Within ML-r²SCAN+rVV10 with HSE06 band edges, the point defect Si(S) in Sr6SeS5 in C2/m, #12 (growth conditions most conducive to defect formation) (remark: further charges may be stable) is found to have a ΔHf (EF = E_VBM + Eg/2) of 2.42 eV.

single-layer HfSe2 on a Tl(10-10) electrode was studied in ML-r²SCAN+rVV10 with HSE06 band edges (remark: this method failed a lab check), where its n-SBH equals 0.18 eV.

Within ML-r²SCAN+D4, SmDyTeSe2 in P1 is found to have a shear modulus G of 27.6 GPa.

Within ML-r2SCAN, Li4Sc3Zr7Ir8Au3Sn6Sb4 in Cm is found to have a high-frequency dielectric constant of 17.8.

Hf5Si3 on Si(111), with segregated Mg was studied in ML-r²SCAN with HSE06 band edges (remark: this method failed a lab check), where its n-SBH equals 0.41 eV.

Within ML-r²SCAN+rVV10 with HSE06 band edges, AgAlS2(110) grown on BaS(100) is found to have a valence-band offset (AgAlS2 minus BaS) of 0.10 eV.

the Y3Ti4WN8(11-26) surface in R-3m, #166 was studied in ML-RPBE, where its RPBE ΔE_ads(*H) equals -0.72 eV.

RbH6Si12C12O3I in P21/m was studied in ML-r2SCAN, where its predicted electronic band gap equals 3.17 eV.